Surrogate-model predictions

At the surrogate r²SCAN+rVV10 level, P-3m1 SrMg2Sb2(0001)/R-3m sodium yttrium sulfide (0001) shows an ideal work of separation of 0.5 J/m2.

At the surrogate r²SCAN+rVV10 level, cerium(111)/sodium fluoride (001) (remark: this method failed a lab check: a work of adhesion's change between two substrates) shows an ideal work of separation of 0.5 J/m2.

At the surrogate r²SCAN+rVV10 level, CuPd(110)/lanthanum scandate (001) (remark: this method failed a lab check: a work of adhesion's change between two substrates) shows an ideal work of separation of 1.4 J/m2.

According to surrogate r²SCAN+rVV10, P6_3/mmc V2GaC(10-10)/Cmcm FeAl6(100) has an ideal work of separation of 1.9 J/m2.

At the surrogate r²SCAN+rVV10 level, Pm-3m TbHg(110)/Fm-3m sodium chloride (100) (remark: this method failed a lab check: work of separation) shows an ideal work of separation of 0.4 J/m2.

At the surrogate r²SCAN+rVV10 level, Pm-3m AuZn(100)/Pbca hafnium oxide (001) (remark: this method failed a lab check: work of separation) shows an ideal work of separation of 1.3 J/m2.

At the surrogate r²SCAN+rVV10 level, Pm-3m ZrRh3(111)/R-3m MgB9N(0001) (remark: this method failed a lab check: work of separation) shows an ideal work of separation of 5.4 J/m2.

According to surrogate r²SCAN+rVV10, P6_3/mmc palladium monotelluride (0001)/I4/mmm lithium cyanamide (100) (remark: this method failed a lab check: work of separation) has an ideal work of separation of 0.4 J/m2.

According to surrogate r²SCAN+rVV10, P4/mmm CoPt(101)/I4/mcm Mo5Ge3(110) has an ideal work of separation of 3.7 J/m2.

According to surrogate r²SCAN+rVV10, R32 nickel subsulfide (21-31)/P6_3/mmc lanthanum(0001) has an ideal work of separation of 2.8 J/m2.

According to surrogate r²SCAN+rVV10, Cmcm Fe3Al2Si4(001)/I4_1/amd tin(100) has an ideal work of separation of 2.2 J/m2.

At the surrogate r²SCAN+rVV10 level, Pm-3n Nb3Au(100) on P21212 Pd7Se4(010) shows an ideal work of separation of 4 J/m2.

According to surrogate r²SCAN+rVV10, P63/mmc Ti(10-11) on Fm-3m Ir2P(100) has an ideal work of separation of 7.5 J/m2.

According to surrogate r²SCAN+rVV10, P6_3mc cadmium bromide (0001)/Pnma SrGd2O4(001) has an ideal work of separation of 0.3 J/m2.

According to surrogate r²SCAN+rVV10, P4/mcc NbTe4(100) on R-3m KTbS2(0001) (remark: this method failed a lab check: work of separation) has an ideal work of separation of 0.3 J/m2.

At the surrogate r²SCAN+rVV10 level, P2_13 PtAl(110)/Fm-3m platinum(111) shows an ideal work of separation of 3.9 J/m2.